| formula | space group | system | method | result |
|---|---|---|---|---|
| Hf3Ni8Ag | R3m | - | ML-r2SCAN | estimated band gap with spin-orbit coupling 0.00 eV |
| CaPbMgTeO6 | P2_1 | - | ML-r2SCAN | vibrational free energy (298 K) 31 meV/atom |
| Na2MgCdSb2 | Pna21 | - | ML-r2SCAN | cohesive energy 2.21 eV/atom |
| LiAc3Ti2O9 | P-3m1 | - | ML-r2SCAN+U shifted to the HSE06 gap | refractive index at 589 nm 2.22 |
| ordered Sr4Al0.5Ga0.5Si2 | Cm | - | ML-r2SCAN | cohesive energy with spin-orbit coupling 3.23 eV/atom |
| FrGdMo2O8 | P2/c | at 300 K | ML-r2SCAN | lattice thermal conductivity in 100 nm grains 0.99 W/(m K) |
| scheelite-type NH4TcO4 | - | - | ML-r2SCAN+rVV10 | vibrational free energy (298 K) 151 meV/atom |
| Eu3Ni6Sn2 | Im-3m | - | ML-r2SCAN | cohesive energy 4.06 eV/atom |